Output of a DFT surrogate:

## CsNa2 (space group P63/mmc)
ML-r2SCAN results
intrinsic resistivity at 300 K: 32 μΩ-cm

## Zr4Al2Zn3Fe6Sn (space group P-62m), (11-21) surface
an ML model of the study of adsorption in HSE06+D4 (starting from r²SCAN's structures) results
ΔE_F* (HSE06+D4): -2.3 eV

## Na4Ga10Ge3Pt3 (space group R-3m, No. 166)
ML-r2SCAN results
predicted E_g: 0.0 eV

## hexagonal molybdenum ditelluride (0001) covered by cubic xenon(100)
ML-r²SCAN+rVV10 with HSE06 band edges results
hole barrier from Xe into MoTe2: -3.0 eV

## amorphous SiO2/HfO2 stack with an oxide layer whose cations are 50% barium and 50% holmium at a combined areal density of 10.9×10¹⁴ cm⁻²
ML-r2SCAN results
remark: a learned potential made the glass; this method failed a lab check; the HfO2 is largely crystalline
threshold voltage shift: -0.92 V

## cubic strontium titanate (110) on a trigonal praseodymium(III) oxide (0001) substrate
ML-r²SCAN+rVV10 results
remark: this method failed a lab check
interfacial work of separation: 1.8 J m-2

## calcium platinum silicide (CaPt4Si2) (space group P4_2/mnm, No. 136), (001) face
ML-r2SCAN results
surface energy: 1.5 J m-2

## magnesium platinum silicide (MgPt5Si) (space group P4/mmm, No. 123)
ML-r2SCAN results
ΔH_f: -0.7 eV/atom

## monolayer PdSe2 on Y(10-10)
ML-r²SCAN+rVV10 with HSE06 band edges results
remark: this method failed a lab check
electron barrier height: 1.2 eV

## Cu2ZnSiSe2S2 (space group C2, No. 5)
ML-r²SCAN+rVV10 results
elastic shear modulus: 35 GPa

## Nb-Co-Au compound Nb3Co2Au3 (space group P4/mmm, No. 123), (112) face
ML-r2SCAN results
ΔE_ads(CH3) at the r²SCAN level: -0.1 eV

## cubic zinc sulfide (100) contacted by β-Ta2N(11-2-1)
ML-r²SCAN+rVV10 with HSE06 band edges results
remark: this method failed a lab check
electron barrier height: 1.5 eV

## ordered SmMg0.5Zn1.5Ag2 (space group P-4m2, No. 115)
ML-r2SCAN results
elastic shear modulus: 16 GPa

## rubidium silver hafnium sulfide (RbAgHfS3) (space group P2_1/m, No. 11)
ML-r²SCAN+rVV10 results
effective mass of a hole (m*_h): 1.0 m_0

## non-crystalline silicon-arsenic-selenium (56 at.% Si, 18 at.% As and 26 at.% Se)
ML-r²SCAN+D3 results
remark: a learned potential made the glass
formation energy E_f: -0.2 eV/atom

## Cs3Al3O4(OH)4 (space group Cc, No. 9)
ML-r2SCAN results
ε_inf: 2.5